# Predictions of a model fitted to DFT for real and hypothetical materials

ML-r2SCAN+rVV10 with HSE06 band edges run on Ti (0001)/ZrO₂ (210) (polar orthorhombic hafnia structure) interface finished: n-SBH = 1.04 eV
ML-r2SCAN+rVV10 with HSE06 band edges run on Ru (0001)/Ca-terminated CaTiO₃ (010) (orthorhombic perovskite type) interface finished: n-SBH = 1.05 eV
ML-r2SCAN+rVV10 with HSE06 band edges run on Cr (110)/KMgF₃ (110) (cubic perovskite type) interface finished: n-SBH = 3.04 eV
ML-r2SCAN+rVV10 with HSE06 band edges run on Cu(001) on HfSiO4(100) (zircon structure) finished: n-SBH = 2.54 eV
ML-r2SCAN+rVV10 with HSE06 band edges run on Zr (0001)/MgCO₃ (10−14) (calcite type) interface finished: n-SBH = 2.02 eV
ML-r2SCAN+rVV10 with HSE06 band edges run on Sr (111)/MgAl₂O₄ (001) (spinel type) interface finished: n-SBH = 1.58 eV
ML-r2SCAN+rVV10 with HSE06 band edges run on Li (110)/TiO₂ (110) (rutile structure) interface finished: n-SBH = 0.25 eV
ML-r2SCAN+rVV10 with HSE06 band edges run on Rh (001)/BaO (001) (rock salt type) interface finished: n-SBH = 1.45 eV